These calculated values have been blurred a little, so none is exact.

In the case of F on O's site next to a vacancy of N in Si2N2O (Cmc21) (remark: F_O–v_N(0) can rearrange into a lower defect; F_O–v_N can rearrange into a lower defect; the host may rearrange around F_O(0); v_N(0) can rearrange into a lower defect; v_N can rearrange into a lower defect), the association energy (neutral pair from neutral constituents, isolated defects minus complex) from approximate HSE06 is about 2.8 eV.
We consider iron monosilicide (110) deposited on aluminum antimonide (110), for which the approximate r2SCAN+rVV10 with HSE06 band edges electron barrier from AlSb into FeSi is -0.1 eV.
Q: What is the approximate HSE06 metastable transition level ε(+/0) measured from the VBM for Ge on Al's site next to interstitial H in α-Al2O3 (R-3c)? A: about 3.6 eV.
Checked the approximate HSE06 metastable transition level ε(+/0) measured from the VBM for a defect pair of Si incorporated on the La sublattice and the O self-interstitial in hexagonal La2O3 and got about 1.8 eV.
Q: What is the approximate HSE06 association energy (neutral pair from neutral constituents, isolated defects minus complex) for a defect pair of As incorporated on the Si sublattice and O incorporated on the C sublattice in 4H-SiC? A: 1.5 eV.
For P21/m ZrSe3(001) on Cmcm AgCuS(010), the approximate r2SCAN+rVV10 ideal work of separation is 0.13 J/m^2.
We consider crystalline Ru3Ti on amorphous HfO2 with 7 O/nm² between them (remark: a learned potential made the glass), for which the approximate r²SCAN unrelaxed W_ad is 2.6 J/m^2.
In the case of BiClTe on MgPSe3 (remark: this method failed a lab check: barrier for holes), the hole barrier from MgPSe3 into BiClTe from approximate r2SCAN+rVV10 with HSE06 band edges is -1.33 eV.
Note that the approximate HSE06 highest TS energy among impurity hops for V_Ti-mediated Ge_Ti diffusion in TiO2 (No. 136, rutile, 4- charge state) is about 1.8 eV.
Approximate r2SCAN with HSE06 band edges puts the E_c − E_F at the interface for platinum silicide on a 6H-SiC(0001) substrate (remark: this method failed its lab check) at 1.45 eV.
In the approximate HSE06 description of Ti on Hf's site next to interstitial O in HfO2 (Pca21), the transition level ε(3-/4-) measured down from the CBM is about 0.5 eV.
Modelling V_Zn-mediated Cu_Zn diffusion in ZnSe (No. 216, zinc-blende, 3- charge state) (remark: The guest and the vacancy have formal charges of one sign, so they may repel, and be kept together only by the definition) with approximate r²SCAN, one finds that the highest TS energy among impurity hops is about 1.09 eV.
Going by approximate HSE06, the transition level ε(2+/-) measured from the VBM for Al on Si's site next to N on O's site in HfSiO4 (I41/amd) (remark: the host may rearrange around Al_Si–N_O(+2)) should be about 2.45 eV.
